Estimates for ideal, clean interfaces

We ran ML-estimated r²SCAN+rVV10 on Fm-3m Rb2Se(110) on P63/mmc LiO(0001) and found that its work of separation per unit area is 1 J m⁻².

We ran ML-estimated r²SCAN+rVV10 on Cc Cu$_2$SiS$_3$(010) grown on I4$_1$/amd TiO$_2$(101) and found that its work of separation per unit area is 1.3 J m⁻².

When F-43m CdSe(111)A on P-3m1 MgI2(0001) is calculated with ML-estimated r²SCAN+rVV10, the work of separation per unit area is 0.2 J m⁻².

We ran ML-estimated r²SCAN+rVV10 on Fm-3m Al(111) on I4/mcm TlInTe2(110) (remark: this method failed a lab check: work of separation) and found that its work of separation per unit area is 0.8 J m⁻².

We ran ML-estimated r²SCAN+rVV10 on Cmc21 Si2N2O(110) on Pnma Sr2Si(100) and found that its work of separation per unit area is 2.6 J m⁻².

When Cmcm ZrTe$_5$(010) grown on P-3m1 La$_2$O$_3$(01-11) is calculated with ML-estimated r²SCAN+rVV10 (remark: this method failed a lab check: work of separation), the work of separation per unit area is 0.4 J m⁻².

When Pnma NiGe(001) grown on I222 Ag$_2$BaSnS$_4$(100) is calculated with ML-estimated r²SCAN+rVV10 (remark: this method failed a lab check: work of separation), the work of separation per unit area is 0.9 J m⁻².

When Pnma Nd$_2$S$_3$(101) grown on P4/nmm SrHBr(001) is calculated with ML-estimated r²SCAN+rVV10, the work of separation per unit area is 0.3 J m⁻².

When Fm-3m Co$_2$MnSn(111) grown on Pm-3m BaZrO$_3$(110) is calculated with ML-estimated r²SCAN+rVV10 (remark: this method failed a lab check: work of separation), the work of separation per unit area is 1.8 J m⁻².

We ran ML-estimated r²SCAN+rVV10 on P-6m2 TaN(10-11) grown on I4/mmm Gd$_2$BiO$_2$(103) and found that its work of separation per unit area is 2.7 J m⁻².

We ran ML-estimated r²SCAN+rVV10 on Pnma Pt$_2$Ge$_3$(201) grown on P4/nmm LaOF(100) (remark: this method failed a lab check: work of separation) and found that its work of separation per unit area is 0.9 J m⁻².

When P-3m1 Sc2C(0001) on F-43m BP(111)A is calculated with ML-estimated r²SCAN+rVV10 (remark: this method failed a lab check: work of separation), the work of separation per unit area is 4.5 J m⁻².

When P6/mmm YSi2(11-20) on Pm-3m HoHg(111) is calculated with ML-estimated r²SCAN+rVV10, the work of separation per unit area is 2 J m⁻².

When Fm-3m DyH2(110) on I41/amd HfSiO4(101) is calculated with ML-estimated r²SCAN+rVV10 (remark: this method failed a lab check: work of separation), the work of separation per unit area is 1.9 J m⁻².

We ran ML-estimated r²SCAN+rVV10 on P4/nmm ZrSiS(001) on I41/amd YSi2(001) and found that its work of separation per unit area is 0.5 J m⁻².

We ran ML-estimated r²SCAN+rVV10 on Cmcm BaCu$_4$S$_3$(011) grown on I4/mmm Tb$_2$O$_2$Te(103) and found that its work of separation per unit area is 1 J m⁻².

We ran ML-estimated r²SCAN+rVV10 on P63/mmc Hf2S(0001) on I4/mmm TiH2(101) and found that its work of separation per unit area is 2.8 J m⁻².

We ran ML-estimated r²SCAN+rVV10 on a Sb(0001) coating on wolframite-type MgWO$_4$(−111) (remark: this method failed a lab check: a work of adhesion's change between two substrates) and found that its interface separation energy is 0.3 J m⁻².

We ran ML-estimated r²SCAN+rVV10 on Pm-3n V$_3$Ge(100) grown on P4$_2$/mnm MnF$_2$(110) (remark: this method failed a lab check: work of separation) and found that its work of separation per unit area is 1.8 J m⁻².

We ran ML-estimated r²SCAN+rVV10 on Ir(111) on MgTiO3(10−14) (ilmenite structure) (remark: this method failed a lab check: a work of adhesion's change between two substrates) and found that its interface separation energy is 1.2 J m⁻².

We ran ML-estimated r²SCAN+rVV10 on Fd-3m LaPt$_2$(110) grown on Pm-3m KMgF$_3$(110) (remark: this method failed a lab check: work of separation) and found that its work of separation per unit area is 1 J m⁻².

We ran ML-estimated r²SCAN+rVV10 on Fdd2 Sr$_3$P$_4$(010) grown on P6$_3$/mmc Sc$_2$O$_2$S(0001) and found that its work of separation per unit area is 0.7 J m⁻².

When I-42d AgGaS2(103) on Fd-3m Mg2GeO4(111) is calculated with ML-estimated r²SCAN+rVV10, the work of separation per unit area is 1.6 J m⁻².

When P6/mmm MgB$_2$(10-11) grown on R-3c Ga$_2$O$_3$(0001) is calculated with ML-estimated r²SCAN+rVV10 (remark: this method failed a lab check: work of separation), the work of separation per unit area is 1.9 J m⁻².